Rough figures, taken from calculations and perturbed at random

| crystal | case | method | binding energy (Fermi level at the host's own trapped hole's level) [eV] |
|---|---|---|---|
| ferroelectric orthorhombic HfO2 | single O vacancy and F on the O sublattice side by side | approximate HSE06 | -0.47 |